Estimated by a model fitted to DFT

Calculations on a zirconium–vacancy defect pair (Zr_Al–V_La) in rhombohedral lanthanum aluminate (R-3c) with ML-predicted HSE06 yield a binding energy (positive if they attract) (Zr_Al(+1) + v_La(0) → Zr_Al–v_La(+1)) of 0.29 eV.
With surrogate HSE06, we obtain for a molybdenum–copper defect pair (Mo_Cu–Cu_i) in cuprous oxide (Pn-3m) a binding energy (positive if they attract) (Mo_Cu(+1) + Cu_i(+1) → Mo_Cu–Cu_i(+2)) of -0.25 eV.
Calculations on C on Al's site next to In on Al's site in α-Al2O3 (R-3c) with estimated HSE06 yield a binding energy (positive if they attract) (between neutral defects) of 0.45 eV.
Calculations on a magnesium–oxygen defect pair (Mg_La–O_La) in hexagonal lanthanum oxide with ML-estimated HSE06 yield a binding energy (positive if they attract) (Mg_La(-1) + O_La(-3) → Mg_La–O_La(-4)) of 0.22 eV.
With surrogate HSE06, we obtain for La on Al's site next to Nb on Al's site in wurtzite AlN (P63mc) a binding energy (positive if they attract) (La_Al(0) + Nb_Al(0) → La_Al–Nb_Al(0)) of 0.33 eV.
With ML-HSE06, we obtain for a fluorine–oxygen defect pair (F_N–O_i) in gallium nitride a binding energy (positive if they attract) (F_N(+2) + O_i(-2) → F_N–O_i(0)) of 4.31 eV.
Calculations on In on Mg's site next to Sr on Mg's site in MgO (Fm-3m) with ML-predicted HSE06 yield a binding energy (positive if they attract) (In_Mg(0) + Sr_Mg(0) → In_Mg–Sr_Mg(0)) of 0.01 eV.
Calculations on a beryllium–titanium defect pair (Be_Hf–Ti_Hf) in hafnium silicate (I4_1/amd) with estimated HSE06 yield a binding energy (positive if they attract) (Fermi level at mid-gap) of 0.28 eV.
Calculations on a gallium–iron defect pair (Ga_Ge–Fe_i) in zinc-blende Si0.5Ge0.5 (an ordered alloy) with ML-estimated HSE06 yield a binding energy (positive if they attract) (between neutral defects) of 1.02 eV.
With ML-HSE06, we obtain for a sodium–yttrium defect pair (Na_Hf–Y_Hf) in hafnium oxide (Pca2_1) a binding energy (positive if they attract) (Fermi level at the host's own trapped hole's level) of 0.51 eV.
With ML-HSE06, we obtain for interstitial F next to interstitial K in β-Ga2O3 (C2/m) a binding energy (positive if they attract) (Fermi level at the conduction band's bottom) of 0.86 eV.
Calculations on a magnesium–titanium defect pair (Mg_Cd–Ti_Cd) in cadmium telluride with ML-estimated HSE06 yield a binding energy (positive if they attract) (between neutral defects) of 0.06 eV.
With estimated HSE06, we obtain for B on Ti's site next to Te on O's site in rutile TiO2 (P42/mnm) a binding energy (positive if they attract) (B_Ti(0) + Te_O(+6) → B_Ti–Te_O(+6)) of 2.1 eV.
Calculations on a gold–sulfur defect pair (Au_Si–S_C) in 4H-silicon carbide with ML-HSE06 yield a binding energy (positive if they attract) (Au_Si(-1) + S_C(+2) → Au_Si–S_C(+1)) of 1.94 eV.
Calculations on a silver–tin defect pair (Ag_Si–Sn_Si) in silicon with surrogate HSE06 yield a binding energy (positive if they attract) (Ag_Si(0) + Sn_Si(0) → Ag_Si–Sn_Si(0)) of 0.29 eV.
Calculations on a silver–gallium defect pair (Ag_Ge–Ga_Ge) in tetragonal germanium dioxide with surrogate HSE06 yield a binding energy (positive if they attract) (Ag_Ge(-3) + Ga_Ge(-1) → Ag_Ge–Ga_Ge(-4)) of -1.12 eV.
Calculations on an aluminum–indium defect pair (Al_Ge–In_Ge) in germanium with ML-predicted HSE06 yield a binding energy (positive if they attract) (Al_Ge(-1) + In_Ge(-1) + 2 h⁺ → Al_Ge–In_Ge(0)) of -0.12 eV.
Calculations on a lithium–magnesium defect pair (Li_In–Mg_In) in IGZO (P2/m) (an ordered alloy) with ML-HSE06 yield a binding energy (positive if they attract) (Li_In(-2) + Mg_In(-1) → Li_In–Mg_In(-3)) of -0.73 eV.
With ML-estimated HSE06, we obtain for Na on Si's site next to O on Si's site in α-quartz SiO2 (P3221) a binding energy (positive if they attract) (Na_Si(+1) + O_Si(+1) → Na_Si–O_Si(+2)) of 1.92 eV.
Calculations on a gallium–fluorine defect pair (Ga_P–F_i) in indium phosphide with surrogate HSE06 yield a binding energy (positive if they attract) (Ga_P(+2) + F_i(+1) → Ga_P–F_i(+3)) of 1.13 eV.
Calculations on a selenium–tantalum defect pair (Se_O–Ta_Si) in sinoite (disilicon dinitride oxide) with ML-predicted HSE06 yield a binding energy (positive if they attract) (between neutral defects) of 0.81 eV.
With surrogate HSE06, we obtain for P on Se's site next to Ti on W's site in 2H-WSe2 (P63/mmc) a binding energy (positive if they attract) (P_Se(0) + Ti_W(0) → P_Se–Ti_W(0)) of 0.2 eV.
Calculations on a hydrogen–nickel defect pair (H_i–Ni_i) in bixbyite indium oxide with ML-estimated HSE06 yield a binding energy (positive if they attract) (Fermi level at the conduction band's bottom) of 0.27 eV.
Calculations on Ca on Si's site next to interstitial K in beta-Si3N4 (P63/m) with ML-HSE06 yield a binding energy (positive if they attract) (Ca_Si(-1) + K_i(+1) → Ca_Si–K_i(0)) of 1.25 eV.